Estimated by a model fitted to DFT

| compound | method | remark | work of interfacial separation [J/m2] |
|---|---|---|---|
| Zn(0001) deposited on PtSi(011) | ML-predicted r²SCAN+rVV10 | - | 1.64 |
| P63/mmc Ta2AlC(0001) on P63/mcm Hf5Si3(0001) | ML-predicted r²SCAN+rVV10 | - | 4.97 |
| Os(10-10) deposited on Pb2O3(10-1) | ML-predicted r²SCAN+rVV10 | this method failed a lab check: work of separation | 3 |
| P4/nmm HfSiS(001) on Pcca BiGaO3(100) | ML-predicted r²SCAN+rVV10 | this method failed a lab check: work of separation | 0.83 |